{"formula": "CdBa2Se3", "sg": "Imm2", "case": "temperature: 300", "xc": "ML-r2SCAN+rVV10", "mean lattice thermal conductivity with one isotope of each element at 300 K by the Boltzmann equation in r2SCAN [W/(m K)]": 1.9}
{"formula": "TiAl(101) bonded to HfSiO₄(100)", "xc": "ML-r2SCAN+rVV10", "remark": "this method failed a lab check", "work of separation [J/m²]": 1.2}
{"formula": "Fddd TiSi2(111) on Pmn21 AgCd2GaS4(100)", "xc": "ML-r2SCAN+rVV10", "remark": "this method failed a lab check", "work of separation [J/m²]": 0.9}
{"formula": "Pnma GeS(001) on Pnma Sb2Se3(101)", "xc": "ML-r2SCAN+rVV10 with HSE06 band edges", "valence offset (film less substrate) [eV]": 0.7}
{"formula": "intermetallic Ba₃SrCa₂", "sg": "P3̄, #147", "xc": "ML-r²SCAN", "predicted band gap [eV]": 0.0}
{"formula": "As₀.₁₄Sb₀.₂₆Te₀.₄₃S₀.₁₇ glass", "xc": "ML-r²SCAN", "remark": "a learned potential made the glass", "static dielectric constant": 34}
{"formula": "Ba₈Sr₂Mg₂Ga₂OsTa₂W₃O₃₀", "sg": "Immm, #71", "xc": "ML-r2SCAN+U", "static dielectric constant": 33}
{"formula": "intermetallic Zn₇Rh(201) surface", "sg": "Cmmm, #65", "xc": "ML-r²SCAN", "surface energy [J/m²]": 1.0}
{"formula": "lead sulphide", "sg": "Cmcm, #63", "case": "Pb_S–S_Pb double antisite, charge: 0", "xc": "ML-r2SCAN+rVV10", "energy to exchange two nearby atoms [eV]": 4.1}
{"formula": "α-W(110)/hexagonal AlN(0001)A interface", "xc": "ML-r2SCAN+rVV10 with HSE06 band edges", "remark": "this method failed a lab check", "electron barrier [eV]": 2.7}
{"formula": "KTaO3/NaSbO3 on NdGaO3(001)", "xc": "an ML model of a dielectric-dependent hybrid+SOC", "remark": "this method failed a lab check", "hole barrier from the first layer into the second [eV]": 0.6}
{"formula": "SrAuScTe₃ (strontium gold scandium telluride)", "sg": "P2₁/m, #11", "xc": "ML-r²SCAN", "static dielectric constant": 20}
{"formula": "Co2FeIn", "sg": "Fm-3m", "case": "(100) surface", "xc": "ML-r²SCAN", "work function [eV]": 4.1}
{"formula": "single-layer PdSe₂ supported on ZrC(100)", "xc": "ML-r2SCAN+rVV10 with HSE06 band edges", "remark": "this method failed a lab check", "electron barrier [eV]": 0.9}
{"formula": "AlScOxNy glass (Al:Sc = 65:35, O:N = 92:8)", "xc": "ML-r²SCAN", "remark": "a learned potential made the glass", "static dielectric constant": 13}
{"formula": "ordered Sc₀.₁₂₅Al₀.₈₇₅N", "sg": "Cm, #8", "case": "S on the N site", "xc": "ML-r2SCAN with HSE06 band edges", "remark": "further charges may be stable", "transition level above valence band (0/-1) [eV]": 4.9}
{"formula": "amorphous In33Sn32Zn19Ga16 oxide", "xc": "ML-r2SCAN+rVV10", "remark": "a learned potential made the glass", "Young's modulus [GPa]": 114}
{"formula": "Ta on InGaP2(110)", "xc": "ML-r²SCAN", "interface energy [J/m²]": -0.3}
{"formula": "Mg4Al3SnBi32", "sg": "P4/mmm", "xc": "ML-r2SCAN+rVV10", "shear modulus [GPa]": 10}
{"formula": "Cu3Zn4F12", "sg": "Im-3", "xc": "ML-r2SCAN+rVV10", "shear modulus [GPa]": 34}
{"formula": "NpWO₆ (neptunium tungsten oxide)", "sg": "P4, #75", "xc": "ML-r²SCAN", "hole mass [m_e]": 14}
{"formula": "Bi", "sg": "R-3m", "case": "dilute Mg solute", "xc": "ML-r2SCAN+rVV10", "heat of solution from its element [eV]": 0.4}
{"formula": "Al", "sg": "Fm-3m", "case": "dilute Mo solute", "xc": "ML-r²SCAN", "heat of solution from its element [eV]": -0.9}
{"formula": "Pd(001) bonded to ZnF₂(100)", "xc": "ML-r2SCAN+rVV10 with HSE06 band edges", "electron barrier [eV]": 1.9}
{"formula": "trigonal Se(101̄0)/cubic LiI(100) heterointerface", "xc": "ML-r2SCAN+rVV10 with HSE06 band edges", "valence offset (film less substrate) [eV]": 0.7}
{"formula": "K3F10", "sg": "P1", "xc": "ML-DD-r2SCANH", "predicted band gap [eV]": 6.4}
{"formula": "Mo₀.₅₉Si₀.₄₁ glass (ρ = 2.084 g/cm³)", "xc": "ML-r2SCAN+rVV10", "remark": "a learned potential made the glass", "formation energy [eV/atom]": 0.0}
{"formula": "BaSn2S3", "sg": "Pm", "case": "Ba on Sn's site", "xc": "ML-HSE", "remark": "further charges may be stable", "transition level above valence band (+1/0) [eV]": 0.0}
{"formula": "junction between Al₀.₃₁₂₅In₀.₆₈₇₅As and AlSb₀.₈₇₅As₀.₁₂₅ (substrate: InP(110))", "xc": "ML-HSE06+SOC", "remark": "this method failed a lab check", "hole barrier from the first layer into the second [eV]": -0.5}
{"formula": "Ra₂ScCr₃O₈ (radium scandium chromium oxide)", "sg": "P4/mmm, #123", "xc": "ML-HSE", "predicted band gap [eV]": 0.2}
{"formula": "sillenite Bi₁₂GeO₂₀(100)/orthorhombic MgTe₂O₅(001) heterointerface", "xc": "ML-r2SCAN+rVV10 with HSE06 band edges", "valence offset (film less substrate) [eV]": -1.1}
{"formula": "ordered VW₁.₅Mo₁.₅(110) surface", "sg": "Immm, #71", "xc": "ML-r²SCAN", "work function [eV]": 4.1}